Estimates, from a fitted model

For each compound: ML-estimated characteristic Debye temperature [K]; ML-estimated melting point [K]; ML-estimated energy of formation [eV/atom]
PdW2C [P63/mmc]: 349 2232 -0.06
Ge2HoPt2: 195 1691 -0.9
BaRh4Ge12: 292 1249 -0.40
PSZr: 438 1750 -1.5
Ga2Lu: 282 1547 -0.63
Ga6GdGe6: 292 767 -0.20
BiOS: 209 1085 -0.9
Cd2Ge: 231 711 0.01
Ca0.32Sr0.68Pt3P [Pnma]: 211 1669 -0.9
Cl2O5: 206 240 -0.03
Pb0.8Sn0.2Se0.69Te0.31 [Fm-3m, cubic]: 177 1193 -0.44
CNi6S6: 368 1282 -0.39
GdSTi: 298 2038 -1.5
HfRuSi: 385 2383 -1.0
As3CeIn3NiSb2: 221 1116 -0.52
As2DyK3O8: 341 1504 -2.3
BaPt4Si12: 341 1476 -0.45
Ta0.6Ru1.4: 351 2266 -0.23
Ho5Nd3O12: 391 2453 -3.8
Cs0.4Rb0.6CoCl3: 178 755 -1.6
RbRu3 [P63/mmc, hexagonal]: 207 1307 0.36
Rb2Sc0.78V0.22: 96.1 548 0.14
GaLaNi2 [R-3m, rhombohedral]: 243 1345 -0.48
Br2Hg3O8: 172 671 -0.28
CeNdSb [P63/mmc, hexagonal]: 200 1967 -1.0
Al5DyPt3: 330 1830 -1.0
Cr3.44Pt0.56: 476 1856 -0.02
Fe0.69Ni0.31: 386 1487 -0.01
FeSe5Ta2: 203 1415 -0.79
Nb0.43Hf0.57: 163 1910 -0.06
HfMoNbPdV: 291 1761 -0.30
PbTaTe2: 129 1314 -0.45